Output of a DFT surrogate (not first-principles results):

| Formula | Space group | System | Functional | Remark | Result |
|---|---|---|---|---|---|
| La6Sc6AlCo7 | P4mm | (110) surface | an ML model of the study of adsorption in HSE06 (starting from r2SCAN's structures) | - | H2O adsorption energy (HSE06) -0.81 eV |
| baryte-structured BaSO4(001)–Pd(111) interface | - | - | ML-r2SCAN+rVV10 | this method failed a lab check | ideal work of separation 0.59 J/m^2 |
| ErNaP2Se6 | P-31c, no. 163 | - | ML-r2SCAN+rVV10 | - | valence-band hole effective mass 2.01 m0 |
| Zr2Ag/H-terminated diamond(100) Schottky junction | - | - | ML-r2SCAN with HSE06 band edges | this method failed a lab check | barrier height Φ_Bn 4.53 eV |
| Y2Ir4GaSi3 | P-4m2, no. 115 | - | ML-r2SCAN | - | unscreened plasma frequency 4.04 eV |
| BeAl2Se4 | I-4, no. 82 | Li interstitial defect, in the growth that favours it most | ML-r2SCAN+rVV10 with HSE06 band edges | further charges may be stable | energy of defect formation with the Fermi level at the gap centre 0.31 eV |
| Fe3Al2Si3(001) [P-1]/CdSe(11-20) [P63mc] junction, coincidence cell 4 | - | - | ML-r2SCAN+rVV10 with HSE06 band edges | - | valence-band offset (Fe3Al2Si3 minus CdSe) 1.33 eV |
| TiCuZnGa | Pmmm | (101) surface | ML-r2SCAN | - | electron work function 4.21 eV |
| CdPd3O8 | R-3m | - | ML-r2SCAN+rVV10 | - | bulk modulus 83 GPa |
| BaPdIr | Imma, no. 74 | (011) surface plane | ML-r2SCAN | - | DFT-r2SCAN H2O adsorption energy -1.05 eV |
| SrGa2Ge2 | P-3m1 | Ga and Ge on each other's sites, charge: 0 | ML-r2SCAN | - | antisite pair formation energy (nearby sites) 0.78 eV |
| Ca8Ir2Zn | Cm, no. 8 | - | ML-r2SCAN | - | unscreened plasma frequency 2.19 eV |
| VSiSbW | R-3m, no. 166 | (10-14) surface plane | ML-RPBE | - | *NH2 adsorption energy ΔE from RPBE -0.50 eV |
| arsenic monoselenide (As4Se4) | P21/c, no. 14 | - | ML-r2SCAN+D4 | - | bulk modulus 12.9 GPa |
| zirconium(II) bromide (ZrBr2) | P63/mmc, no. 194 | (0001) surface plane | ML-r2SCAN+rVV10 | - | valence band maximum below the vacuum level 3.90 eV |
| InSiTe3(0001) [P-31m]/InF3(11-20) [R-3c] junction | - | - | ML-r2SCAN+rVV10 with HSE06 band edges | - | valence-band offset (InSiTe3 minus InF3) 5.45 eV |
| BiGaV2O8 | P-3m1, no. 164 | - | ML-r2SCAN | - | valence-band hole effective mass 1.98 m0 |
| SrZr21B14C3 | Pm-3m | (110) surface | ML-r2SCAN | - | surface energy γ 2.00 J/m^2 |
| MgBa2As2 | P-1 | at 300 K | ML-r2SCAN | - | lattice thermal conductivity κ_pure of isotopically pure material 1.09 W m⁻¹ K⁻¹ |
| LiSc4Mn2Ag2SnS12 | P-1 | - | ML-r2SCAN | without LO-TO splitting | highest optical phonon frequency at Γ 345 cm⁻¹ |
| TiNbRu2 | P4mm | - | ML-r2SCAN | - | predicted band gap E_g 0.00 eV |
| β-(Al0.75Ga0.25)2O3/β-(Al0.375Ga0.625)2O3 on a (001) β-Al0.5Ga1.5O3 substrate | - | - | an ML model of a dielectric-dependent hybrid with spin–orbit coupling | this method failed a lab check | valence-band offset (β-Al1.5Ga0.5O3 minus β-Al0.75Ga1.25O3) -0.22 eV |
| La3Cu3Bi4 | I-43d | Zr on La's site | ML-r2SCAN+rVV10 with HSE06 band edges | further charges may be stable | (+1/0) level relative to the valence band maximum 0.51 eV |
| SrHfO3/Sr0.5Pb0.5HfO3 on BaSnO3(001) | - | - | an ML model of a dielectric-dependent hybrid with spin–orbit coupling | this method failed a lab check | valence-band offset (SrHfO3 minus Sr0.5Pb0.5HfO3) -1.13 eV |